compound	symmetry	system	functional	remark	result
TaSb2Rh3O12	P-1	neutral Rh vacancy, Rh-rich	ML-r2SCAN	-	energy of formation 3.47 eV
amorphous Ti0.7Dy0.3O1.85 on 4H-SiC	-	-	ML-r²SCAN with hybrid band edges	a learned potential made the glass; this method failed a lab check; 4f levels left out	conduction-band offset (insulator minus the semiconductor) -0.35 eV
La₃Se₄/GaSb(001) stack	-	-	ML-r²SCAN with HSE06 band edges	this method failed a lab check	n-type Schottky barrier 0.21 eV
NbPd₃/Si(110) stack	-	-	ML-r²SCAN with HSE06 band edges	this method failed a lab check	n-type Schottky barrier 0.58 eV
Cs4Ag7Sb	P6/mmm	-	ML-r²SCAN+rVV10	-	shear modulus μ 9.9 GPa
RbGdYCuS₄	P1	-	ML-r²SCAN+rVV10	without LO-TO splitting	highest phonon wavenumber at q = 0 (without LO–TO splitting) 318 cm⁻¹
Na6AmTl2Sb2O12	C2/m	-	ML-G0W0 with spin-orbit coupling	-	estimated band-gap energy 1.69 eV
Sr₂NiSbCa₆	I4/m	-	ML-r²SCAN+U	-	E_f -0.29 eV/atom
CaSe₂Te	P4̄2₁m	-	ML-r²SCAN and r²SCAN+rVV10	-	static dielectric constant κ 27.1
(0001)-oriented Lu₃Pd₄ surface	R3̄	-	ML-r2SCAN	-	surface energy 1.37 J m⁻²
Pd(CO₃)₂	P2₁/c	palladium vacancy (V_Pd) diffusion, ion charge: 2, path: the easiest	ML-HSE06 on a learned potential's paths	-	E_m 2.21 eV
(110)-oriented LaPd₃N surface	Pm3̄m	-	ML-r2SCAN	-	work function 3.63 eV